| Compound | Symmetry | Theory | Coefficient of direct absorption for 589 nm light [per μm] |
|---|---|---|---|
| monoclinic InNpI$_4$ | C2/c, monoclinic | ML-r2SCAN+rVV10 shifted to the HSE06 gap | 0.0 |
| monoclinic CaMoF$_5$ | C2/c, monoclinic | ML-r2SCAN+U shifted to the HSE06 gap | 0.0 |
| cubic RbPO$_3$ | Pm$\bar{3}$m, cubic | ML-r2SCAN shifted to the HSE06 gap | 0.0 |
| triclinic Sr$_3$FeNb$_2$O$_9$ | P$\bar{1}$, triclinic | ML-r2SCAN+U shifted to the HSE06 gap | 0.1 |
| cubic Rb$_2$FeIO$_6$ | Fm$\bar{3}$m, cubic | ML-r2SCAN shifted to the HSE06 gap | 0.0 |
| MgZn3S4 | P-43m | ML-r2SCAN shifted to the HSE06 gap | 0.0 |
| rhombohedral HfZr$_3$S$_8$F$_8$ | R$\bar{3}$, rhombohedral | ML-r2SCAN+rVV10 shifted to the HSE06 gap | 0.0 |
| Ba2BiAlO5 | Cmc21 | ML-r2SCAN+rVV10 shifted to the HSE06 gap | 0.0 |
| tetragonal Ga$_2$NbBr$_4$F$_2$ | I4/mmm, tetragonal | ML-r2SCAN+rVV10 shifted to the HSE06 gap | 0.0 |
| monoclinic MgBe$_3$V$_2$Br$_{16}$ | C2/m, monoclinic | ML-r2SCAN+U+rVV10 shifted to the HSE06 gap | 6.9 |
| cubic Rb$_4$CaU$_3$O$_{12}$ | Im$\bar{3}$m, cubic | ML-r2SCAN shifted to the HSE06 gap | 0.0 |
| orthorhombic LuScRu$_2$O$_6$ | Pnma, orthorhombic | ML-r2SCAN shifted to the HSE06 gap | 15.5 |
| rhombohedral MgNpCl$_6$ | R$\bar{3}$, rhombohedral | ML-r2SCAN+rVV10 shifted to the HSE06 gap | 0.0 |
| monoclinic La$_3$LuMgS$_7$ | C2/m, monoclinic | ML-r2SCAN shifted to the HSE06 gap | 0.0 |
| monoclinic NaLi$_4$AuO$_4$ | C2/m, monoclinic | ML-r2SCAN shifted to the HSE06 gap | 0.0 |
| trigonal Bi$_2$Se$_2$Te | P3$_1$21, trigonal | ML-r2SCAN+rVV10 shifted to the HSE06 gap | 40.1 |
| triclinic C$_8$H$_3$B$_2$I$_4$MnO$_3$ | P$\bar{1}$, triclinic | ML-r2SCAN+rVV10 shifted to the HSE06 gap | 0.0 |
| triclinic BaSrMg$_{10}$Sb$_8$ | P1, triclinic | ML-r2SCAN+rVV10 shifted to the HSE06 gap | 5.7 |
| tetragonal KTlMgF$_4$ | I4mm, tetragonal | ML-r2SCAN shifted to the HSE06 gap | 0.0 |
| monoclinic C$_{15}$H$_{14}$N$_4$O | P2$_1$, monoclinic | ML-r2SCAN+rVV10 shifted to the HSE06 gap | 0.0 |
| Cs2SnP2O6 | P-3m1 | ML-r2SCAN shifted to the HSE06 gap | 0.0 |
| LiBa4Bi3O12 | Im-3m | ML-r2SCAN shifted to the HSE06 gap | 0.0 |
| Na2MnSnAu3S6 | C2 | ML-r2SCAN shifted to the HSE06 gap | 4.5 |
| Sr2Pb3O8 | C2/m | ML-r2SCAN shifted to the HSE06 gap | 0.0 |
| triclinic Na$_7$MgF$_{12}$ | P$\bar{1}$, triclinic | ML-r2SCAN shifted to the HSE06 gap | 0.0 |
| hexagonal Ac$_4$Ti$_3$O$_{12}$ | P6$_3$, hexagonal | ML-r2SCAN shifted to the HSE06 gap | 0.0 |
| K4Na4SrPbF12 | P-1 | ML-r2SCAN shifted to the HSE06 gap + spin-orbit coupling | 0.0 |
| rhombohedral ZnCoTi$_2$O$_6$ | R3, rhombohedral | ML-r2SCAN+U shifted to the HSE06 gap | 0.0 |
| Rb2V3Fe2PO14 | P-1 | ML-r2SCAN+U shifted to the HSE06 gap | 0.0 |
| C5H15NO6P2 | P-1 | ML-r2SCAN+rVV10 shifted to the HSE06 gap | 0.0 |
| triclinic Li$_9$AlS$_6$ | P1, triclinic | ML-r2SCAN shifted to the HSE06 gap | 0.0 |
| monoclinic AgV$_3$O$_8$ | C2/m, monoclinic | ML-r2SCAN shifted to the HSE06 gap | 8.8 |